Output of a DFT surrogate for materials that may not exist (not calculations):

formula, space group, case, method, remark, result
MoPd4, "I4/m, No. 87", -, ML-r2SCAN, -, electrical resistivity at 300 K 30 μΩ-cm
V3Si2Ge2(321) surface, "I-43d, No. 220", -, ML-r2SCAN+rVV10, -, surface energy 1.8 J/m2
ZnInSe2, "P3m1, No. 156", zinc-site aluminum (Al_Zn), "an ML model of the study of a defect (r2SCAN+rVV10, against HSE06's band edges)", further charges may be stable, ΔEf of the defect at midgap under optimal growth conditions for its formation 0.1 eV
Cmc21 Si2N2O(110) on P42/nmc ZrO2(001), -, -, ML-r2SCAN+rVV10, this method failed a lab check, ideal work of separation 2.6 J/m2
La2Zr3Fe17Pt15, R-3m, -, ML-r2SCAN, -, Drude plasma energy ħΩ_p 2.7 eV
Ru(0001) surface, "P6_3/mmc, No. 194", -, ML-RPBE, -, hydrogen adsorption energy calculated with the RPBE functional -0.5 eV
La (111) in contact with orthorhombic perovskite-structured NaTaO3 (120), -, -, ML-r2SCAN+rVV10 with HSE06 band edges, -, n-type SBH -0.1 eV
Ba2HfNb4O9, "P4/mmm, No. 123", "neutral oxygen vacancy defect (Vac_O), O-rich", ML-r2SCAN, -, energy of formation 6.2 eV
P63/mmc InSe(0001) on Pm-3m NbRh3(111), -, -, ML-r2SCAN+rVV10, this method failed a lab check, ideal work of separation 1.5 J/m2
amorphous SiO2/HfO2 with an oxide layer of 50% B and 50% Sn, -, -, ML-r2SCAN, a learned potential made the glass; this method failed a lab check; the HfO2 is largely crystalline, threshold voltage shift -0.08 V
P3121 BiPO4(10-10) on C2/c BiVO4(11-1), -, -, ML-r2SCAN+rVV10, this method failed a lab check, ideal work of separation 0.6 J/m2
CsPrF4, "Pnma, No. 62", -, ML-r2SCAN+rVV10, -, bulk modulus B 61 GPa
BaZnCl2F2, "Cmc2_1, No. 36", -, ML-r2SCAN+rVV10, -, "isotope-pure κph at T = 300 K, averaged over directions (BTE, r2SCAN) 1.2 W m-1 K-1"
Ca14La2Th7Ti, "P-3, No. 147", -, ML-r2SCAN, -, electrical resistivity at 300 K 121 μΩ-cm
amorphous Si52La41Zn7 oxide, -, -, ML-r2SCAN+rVV10, a learned potential made the glass, mass per unit volume 4.5 g/cm3
KInSe2, "Pbca, No. 61", -, ML-r2SCAN, -, predicted band gap 2.1 eV
Ba2CaRhO6, Fm-3m, "Ba migration by the vacancy mechanism, charge: 2, path: the easiest", ML-r2SCAN+U on a learned potential's paths, -, migration barrier 2.9 eV
Zr4Zn4Co4NiIr3, Pma2, -, ML-r2SCAN, -, bulk modulus B 165 GPa
Ba2Sc2MnMo4O19, "P6_4, No. 172", oxygen-site fluorine (F_O), ML-HSE06, further charges may be stable, ε(0/+1) − Ev 3.0 eV
body-centered tetragonal In (101)/β-BaO2H2 (011) junction, -, -, ML-r2SCAN+rVV10, this method failed a lab check, ideal work of separation 0.5 J/m2
Lu6Si4O17, "P2/c, No. 13", "paired Si-on-Lu and Lu-on-Si antisites, charge: 0", ML-r2SCAN, -, energy required to interchange two atoms on nearby lattice sites 4.4 eV
a-SiO2/a-HfO2 heterostructure with a ternary oxide interlayer of 75 cation% Eu and 25 cation% Mg, -, -, ML-r2SCAN, a learned potential made the glass; this method failed a lab check; the HfO2 is largely crystalline, threshold voltage shift -0.40 V
Sr5CaSe6(131) surface, "C2/m, No. 12", from the bulk band edges, ML-HSE06, -, ionization potential (IP) 5.0 eV
cubic ZnAl2O4 (111) grown on orthorhombic BaTiO3 (100), -, -, ML-r2SCAN+rVV10 with HSE06 band edges, -, hole barrier from ZnAl2O4 into BaTiO3 -0.3 eV
V5PaO15, "P4/n, No. 85", -, ML-r2SCAN+rVV10, -, predicted band gap 1.3 eV
chalcopyrite MgGeP2 (001)/tetragonal PbTiO3 (100) junction, -, -, ML-r2SCAN+rVV10, this method failed a lab check, ideal work of separation 1.2 J/m2
RbBaHgSb, "P4/nmm, No. 129", -, ML-r2SCAN, -, predicted band gap 1.1 eV
In0.0625Al0.9375Sb/ZnTe on InP(001), -, -, ML-HSE06 with spin–orbit coupling, this method failed a lab check, electron barrier from In0.0625Al0.9375Sb into ZnTe 0.4 eV
SrRh2Sb2, "P2_1/c, No. 14", -, ML-PBEsol, -, electrical resistivity at 300 K 57 μΩ-cm
Zr3C7O14, Cc, -, ML-HSE06, -, predicted band gap 3.5 eV
TaSiSb, P4/nmm, -, ML-r2SCAN, -, bulk modulus B 152 GPa